Output of a DFT surrogate for real and hypothetical materials (not calculations).

Calculations on amorphous Sn68Ge18Zn14 oxide with ML-r²SCAN+rVV10 (remark: a learned potential made the glass) yield an avg. bond length of 2.022 Å. Calculations on Zr$_{0.66}$Mg$_{0.24}$Zn$_{0.1}$ amorphous alloy with ML-DFT (r2SCAN) (remark: a learned potential made the glass) yield an avg. bond length of 3.168 Å. Calculations on Co$_{0.75}$Hf$_{0.08}$B$_{0.17}$ amorphous alloy with ML-DFT (r2SCAN) (remark: a learned potential made the glass) yield an avg. bond length of 2.473 Å. Calculations on a-La$_{0.52}$W$_{0.39}$Li$_{0.09}$O$_{1.995}$ with ML-r²SCAN+rVV10 (remark: a learned potential made the glass) yield an avg. bond length of 2.258 Å. With ML-r²SCAN+rVV10, we obtain for a-Te$_{0.53}$Hf$_{0.47}$O$_2$ (remark: a learned potential made the glass) an avg. bond length of 2.041 Å. With ML-r²SCAN+rVV10, we obtain for amorphous silicon-nitrogen (90 at.% Si and 10 at.% N, density 2.351 g/cm³) (remark: a learned potential made the glass) an avg. bond length of 2.276 Å. Calculations on Al$_{0.52}$Cu$_{0.25}$Hf$_{0.23}$ amorphous alloy with ML-DFT (r2SCAN) (remark: a learned potential made the glass) yield an avg. bond length of 2.803 Å. With ML-r²SCAN+rVV10, we obtain for a-In$_{0.16}$Ge$_{0.65}$Se$_{0.19}$ (remark: a learned potential made the glass) an avg. bond length of 2.562 Å. Calculations on a-Ge$_{0.38}$Si$_{0.19}$N$_{0.43}$ (density 3.079 g/cm³) with ML-r²SCAN+rVV10 (remark: a learned potential made the glass) yield an avg. bond length of 1.929 Å. Calculations on a-Ti$_{0.82}$Zn$_{0.18}$O$_{1.82}$ with ML-r²SCAN+rVV10 (remark: a learned potential made the glass) yield an avg. bond length of 1.951 Å. With ML-r²SCAN+rVV10, we obtain for a-HfZrO$_x$ (Hf:Zr = 83:17) (remark: a learned potential made the glass) an avg. bond length of 2.110 Å. Calculations on a-La$_{0.41}$Ti$_{0.34}$Pb$_{0.25}$O$_{1.545}$ with ML-r²SCAN+rVV10 (remark: a learned potential made the glass) yield an avg. bond length of 2.306 Å.